Calculated results with some random noise added

We ran approximate DFT-HSE06 on Mg on Hf's site next to N on O's site in monoclinic HfO2 [P21/c] and found that its E_bind (positive means attraction) for (Mg_Hf–N_O)^2+ formed from Mg_Hf^0 + N_O^2+ is 3.24 eV.

When a hydrogen–vacancy defect pair (H_i–V_Ge) in tetragonal GeO2 is calculated with approximate DFT-HSE06 (remark: v_Ge–H_i can rearrange into a lower defect; v_Ge(-4) may not be converged; v_Ge can rearrange into a lower defect), the E_bind (positive means attraction) for (V_Ge–H_i)^3- formed from V_Ge^4- + H_i^+ is 3.37 eV.

When a vacancy–aluminum defect pair (V_O–Al_Si) in zircon-type ZrSiO4 is calculated with approximate DFT-HSE06, the E_bind (positive means attraction) for (Al_Si–V_O)^2- formed from Al_Si^- + V_O^- is -0.5 eV.

We ran approximate DFT-HSE06 on B on Si's site next to Ti on Si's site in beta-Si3N4 [P63/m] and found that its E_bind (positive means attraction) for neutral defects is 0.15 eV.